## HfSc(102) surface (Pmma, #51)
ML-r²SCAN results
surface energy per unit area: 1.65 J/m2

## In3Se2Te2 (R-3m, #166)
ML-r2SCAN+rVV10, from the Fermi surface results
mean plasma frequency: 3.22 eV

## Pn-3m Cu2O (111) on top of Fm-3m PbS (100)
ML-r2SCAN+rVV10 results
remark: this method failed a lab check
work of separation: 1.10 J/m2

## melt-quenched amorphous Hf25.5B9.4O65.1
ML-r2SCAN with HSE06's shift results
remark: a learned potential made the glass; this method failed a lab check
estimated optical gap E_opt from Tauc extrapolation: 5.65 eV

## I4/mcm Ta2Ni (211) on top of R-3m MgAl2Se4 (0001)
ML-r2SCAN+rVV10 results
remark: this method failed a lab check
work of separation: 1.01 J/m2

## HfO4Ti (Pnc2, #30), Mo replacing Hf (Mo_Hf)
ML-r²SCAN results
remark: further charges may be stable
charge-state transition level (+/0) referenced to the VBM: 2.93 eV

## Fd-3m LiZn(110) on P212121 BaGeO3(001)
ML-r2SCAN+rVV10 with HSE06 band edges results
remark: this method failed a lab check
n-type Schottky barrier: 0.69 eV

## In0.25Al0.3125Ga0.4375As0.6875Sb0.3125/GaP0.125As0.875 on a (001) InP substrate
ML-HSE06 with spin–orbit coupling results
remark: this method failed a lab check
ΔEc (GaAs0.875P0.125 relative to In0.25Al0.3125Ga0.4375As0.6875Sb0.3125): -0.25 eV

## Pd2Ir (Pnma)
ML-r²SCAN results
plasma energy ħω_p (r2SCAN): 4.78 eV

## amorphous Zr40La23Hf20Y17 oxide
ML-r2SCAN with HSE06's shift results
remark: a learned potential made the glass; this method failed a lab check
estimated optical gap E_opt from Tauc extrapolation: 5.27 eV

## Ca2N/1L-SnSe2
ML-r2SCAN+rVV10 with HSE06 band edges results
remark: this method failed a lab check
n-type Schottky barrier: 0.00 eV

## CaLa2Pd5 (Pbam, #55)
ML-r²SCAN results
plasma frequency: 2.64 eV

## PtGe2/GaAs (110)
ML-r²SCAN results
energy per unit interface area: 0.77 J/m2

## CuInPb2S4 (Pmn21, #31), Cu–Pb antisite pair, charge: 0
ML-r²SCAN results
formation energy of a pair of neighbouring anti-site defects: 0.77 eV

## Ba2PtSb3(133) surface (Fmmm, #69)
ML-r²SCAN results
electron work function: 3.55 eV

## InAs0.1875P0.8125/AlAs on InP(001)
ML-HSE06 with spin–orbit coupling results
remark: this method failed a lab check
ΔEc (AlAs relative to InAs0.1875P0.8125): 0.42 eV